Machine-learning estimates, not calculations

- HfZrO4 (space group Pc), Ga on Hf's site next to Mn on Zr's site, an ordered alloy: ML-estimated HSE06 (remark: shallow levels aren't counted) trap level Et − Ev (0/1-) 1.32 eV
- diamond (carbon), oxygen–carbon complex (O_C–C_i): estimated HSE06 (remark: shallow levels aren't counted) trap level Et − Ev (0/1-) 3.72 eV
- theta-alumina (space group C2/m), selenium–nitrogen complex (Se_O–N_i): ML-estimated HSE06 (remark: shallow levels aren't counted) trap level Et − Ev (0/1-) 3.12 eV
- BN (space group F-43m), Zr on B's site next to interstitial C: surrogate HSE06 (remark: shallow levels aren't counted) trap level Et − Ev (1+/0) 2.99 eV